Crystal & Symmetry & Case & Method & Remark & Result \\
\hline
monoclinic MoVZn$_{2}$RbO$_{8}$ & P2$_{1}$/c, no. 14 & (10$\bar{1}$) surface & ML-r²SCAN+U & - & surface energy γ 0.4 J/m² \\
monoclinic Sn$_{2}$Be$_{2}$As$_{3}$P & C2, no. 5 & $\mathrm{O_{As}}$, at the allowed chemical potentials that minimize its formation energy & ML-r²SCAN with HSE06 band edges & further charges may be stable & defect formation energy E^f for a mid-gap Fermi level 3.3 eV \\
Ge/Zn0.875Mg0.125Se0.75Te0.25 on GaAs(001) & - & - & ML-HSE06 + SOC & this method failed a lab check & valence band offset (Ge relative to Zn$_{0.875}$Mg$_{0.125}$Se$_{0.75}$Te$_{0.25}$) 1.1 eV \\
rhombohedral TaLiF$_{6}$ & R$\bar{3}$, no. 148 & $\mathrm{N_{F}}$ & ML-HSE06 hybrid DFT & further charges may be stable & donor level (0/+) above E$_{v}$ 2.9 eV \\
amorphous Ca58Ti22Si20 oxide & - & - & ML-r²SCAN+rVV10 & a learned potential made the glass & formation energy per atom (E$_{form}$) -3.3 eV per atom \\
orthorhombic Al$_{16}$Pd$_{9}$La$_{2}$ & Immm, no. 71 & - & ML-HSE06 hybrid DFT & - & predicted band gap 0.0 eV \\
cubic AlAs & F$\bar{4}$3m, no. 216 & $\mathrm{Si_{Al}}$ & ML-HSE06 hybrid DFT & further charges may be stable & donor level (0/+) above E$_{v}$ 2.0 eV \\
cubic In$_{2}$RuZr & Fm$\bar{3}$m, no. 225 & (110) surface & ML-GGA-PBEsol & - & surface energy γ 1.1 J/m² \\
non-crystalline (In$_{2}$O$_{3}$)$_{0.399}$(SnO$_{2}$)$_{0.28}$(SiO$_{2}$)$_{0.182}$(GeO$_{2}$)$_{0.14}$ & - & - & ML-r²SCAN with HSE06's shift & a learned potential made the glass; this method failed a lab check & predicted E$_{g}$ (Tauc) 2.6 eV \\
monolayer GaSe supported on Fe(100) & - & - & ML-r²SCAN+rVV10 & - & energy per unit area to separate the interface into unrelaxed slabs 1.8 J/m² \\
hexagonal SiCu & P6$_{3}$/mmc, no. 194 & (10$\bar{1}$0) surface & ML-RPBE & - & DFT (RPBE) adsorption energy for H* -0.2 eV \\
monolayer α-In$_{2}$Se$_{3}$ (tetrahedral In down) supported on RhTe$_{2}$ & - & - & ML-r²SCAN+rVV10 with HSE06 band edges & this method failed a lab check & Schottky barrier to the conduction band 1.0 eV \\
triclinic MoTe$_{3}$O$_{9}$ & P1, no. 1 & - & ML-r²SCAN+U & - & formation energy -1.4 eV per atom \\
orthorhombic Bi$_{4}$Rb$_{3}$ & Immm, no. 71 & - & ML-r²SCAN+rVV10 & - & predicted band gap 0.0 eV \\
non-crystalline (In$_{2}$O$_{3}$)$_{0.56}$(Ga$_{2}$O$_{3}$)$_{0.164}$(ZnO)$_{0.276}$ & - & - & ML-r²SCAN+rVV10 & a learned potential made the glass & formation energy per atom (E$_{form}$) -1.8 eV per atom \\
amorphous Si54Y36Al10 oxynitride with 9% N & - & - & an ML model of a learned potential & - & mass per unit volume 3.5 g cm⁻³ \\